{"compound": "junction between In0.8125Ga0.1875As0.6875P0.3125 and AlAs, strained to GaAs (110)", "method": "ML-HSE06+SOC", "remark": "this method failed a lab check", "valence-band offset (In0.8125Ga0.1875As0.6875P0.3125 minus AlAs) [eV]": 0.72}
{"compound": "YPt3(110) grown on Sr4As2O(001)", "method": "ML-r2SCAN+rVV10", "remark": "this method failed a lab check", "ideal work of separation (W_sep) [J/m²]": 2.14}
{"compound": "LaC2 on Si(001), with segregated N", "method": "ML-r2SCAN meta-GGA", "specific interfacial energy [J/m²]": -0.12}
{"compound": "1L Sb2Te3 contacted by Hf(10-10)", "method": "ML-r2SCAN+rVV10 with HSE06 band edges", "remark": "this method failed a lab check", "electron barrier height [eV]": -0.01}
{"compound": "triclinic BiCu2PoS6Sb", "space_group": "P1, #1", "method": "ML-r2SCAN meta-GGA", "static k value": 33.7}
{"compound": "rhombohedral Bi3LuO6", "space_group": "R-3, #148", "system": "Sb on the Bi site (Sb_Bi), in the growth that favours it most", "method": "ML-r2SCAN with HSE06 band edges", "remark": "further charges may be stable", "energy of defect formation with the Fermi level at the gap centre [eV]": 0.55}
{"compound": "amorphous SiSe (atomic ratio Si:Se = 21:79)", "method": "ML-r2SCAN+D3", "remark": "a learned potential made the glass", "energy of formation (E_form) [eV per atom]": -0.22}
{"compound": "amorphous GaGeS (atomic ratio Ga:Ge:S = 37:24:39)", "method": "ML-r2SCAN with HSE06's shift", "remark": "a learned potential made the glass; this method failed a lab check", "estimated Tauc-plot optical bandgap [eV]": 1.13}
{"compound": "monoclinic Sr(HPO4)2·H2O", "space_group": "P21/c, #14", "method": "ML-r2SCAN+rVV10", "formation energy [eV per atom]": -2.13}
{"compound": "amorphous In–Sc–La–O–N (31.4 at.% In, 5.7 at.% Sc, 3.7 at.% La, 55 at.% O and 4.1 at.% N)", "method": "an ML model of a learned potential", "mass density (ρ) [g/cc]": 4.96}
{"compound": "amorphous Nb–Zr–Mg–O (21.8 at.% Nb, 6.9 at.% Zr, 1.5 at.% Mg and 69.8 at.% O)", "method": "ML-r2SCAN+rVV10", "remark": "a learned potential made the glass", "mass density (ρ) [g/cc]": 4.56}
{"compound": "1L BiOBr contacted by PdBi2", "method": "ML-r2SCAN+rVV10", "work per unit area to rigidly separate the interface [J/m²]": 0.28}
{"compound": "amorphous Al–La–Si–O (13.2 at.% Al, 12.4 at.% La, 12 at.% Si and 62.4 at.% O)", "method": "ML-HSE06 hybrid DFT", "remark": "a learned potential made the glass", "estimated E_g including tail states [eV]": 5.58}
{"compound": "monoclinic Co2Er4INiSi3", "space_group": "P2/m, #10", "method": "ML-r2SCAN meta-GGA", "modulus of rigidity [GPa]": 42.2}
{"compound": "CaSm2PbO5", "space_group": "P4/mbm", "system": "Sm on Pb's site", "method": "ML-r2SCAN with HSE06 band edges", "remark": "further charges may be stable; 4f levels left out", "(0/+) thermodynamic transition level above the valence band edge [eV]": 2.89}
{"compound": "orthorhombic Rb2ZnCl4 (rubidium tetrachlorozincate)", "space_group": "Pnma, #62", "system": "(010)-oriented surface, from the bulk band edges", "method": "ML-r2SCAN+rVV10", "ionization potential [eV]": 7.41}
{"compound": "amorphous Y–Ta–Si–O–N (17.6 at.% Y, 10.9 at.% Ta, 9 at.% Si, 44.4 at.% O and 18.1 at.% N)", "method": "an ML model of a learned potential", "mass density (ρ) [g/cc]": 5.76}
{"compound": "rhombohedral Ba2O6SrW", "space_group": "R-3, #148", "system": "Lu on the Ba site (Lu_Ba)", "method": "ML-r2SCAN with HSE06 band edges", "remark": "further charges may be stable", "(0/+) thermodynamic transition level above the valence band edge [eV]": 3.83}
{"compound": "crystalline MoTi on amorphous SiO2", "method": "ML-r2SCAN meta-GGA", "remark": "a learned potential made the glass", "unrelaxed W_ad [J/m²]": 2.87}
{"compound": "Ni2(m-dobdc) (C8H2Ni2O6)", "system": "at 300 K", "method": "ML-r2SCAN+rVV10", "monoisotopic lattice thermal conductivity [W/(m·K)]": 3.5}
{"compound": "MnSb2B2O7", "space_group": "R32", "system": "Sn on Sb's site", "method": "ML-HSE06 hybrid DFT", "remark": "further charges may be stable", "(-/0) thermodynamic transition level above the valence band edge [eV]": 1.33}
{"compound": "monoclinic NaNb6O23PtSn6", "space_group": "C2/m, #12", "system": "at 300 K", "method": "ML-r2SCAN meta-GGA", "monoisotopic lattice thermal conductivity [W/(m·K)]": 1.77}
{"compound": "rhombohedral Al2As2Sn", "space_group": "R-3m, #166", "method": "ML-r2SCAN+rVV10", "incompressibility [GPa]": 57}
{"compound": "orthorhombic NiRb2S3SeSn", "space_group": "Immm, #71", "method": "ML-r2SCAN meta-GGA", "formation energy [eV per atom]": -0.91}
{"compound": "MgTiN2", "space_group": "I-42d", "system": "(101) surface, from the bulk band edges", "method": "ML-r2SCAN meta-GGA", "ionization potential [eV]": 4.78}
{"compound": "monoclinic H6O4Re4", "space_group": "P21/c, #14", "method": "ML-HSE06 hybrid DFT", "estimated electronic band gap [eV]": 1.04}
{"compound": "tetragonal AlMgSi2Y4", "space_group": "I4/mcm, #140", "method": "ML-r2SCAN meta-GGA", "estimated electronic band gap [eV]": 0.00}
{"compound": "rhombohedral BaCu9Sr2(01-12) slab", "space_group": "R-3m, #166", "method": "ML-r2SCAN meta-GGA", "E_surf [J/m²]": 0.74}
{"compound": "tetragonal CuI4Rb5", "space_group": "I4/mmm, #139", "method": "ML-r2SCAN+rVV10", "average electron effective mass [m_0]": 0.50}
{"compound": "Pb2YSbO6", "space_group": "C2/c", "method": "ML-r2SCAN+rVV10", "average electron effective mass [m_0]": 0.49}
{"compound": "tetragonal Ag2AlGaS4", "space_group": "I-4, #82", "system": "N on the S site (N_S), in the growth that favours it most", "method": "ML-r2SCAN with HSE06 band edges", "remark": "further charges may be stable", "energy of defect formation with the Fermi level at the gap centre [eV]": 2.31}
{"compound": "Cu2Al2TeS3", "space_group": "P21212", "system": "neutral S vacancy, S-rich", "method": "ML-r2SCAN+rVV10", "defect formation energy [eV]": 3.37}